Estimates for ideal, clean interfaces

| compound | method | remark | work of separation [J m⁻²] |
|---|---|---|---|
| P-6m2 WC(10-10) on Pnma SrHfO3(101) | ML-estimated r2SCAN+rVV10 | this method failed a lab check: work of separation | 1.52 |
| NbAs2 (20-1)/AlF3 (11-20) junction | ML-estimated r2SCAN+rVV10 | this method failed a lab check: work of separation | 0.37 |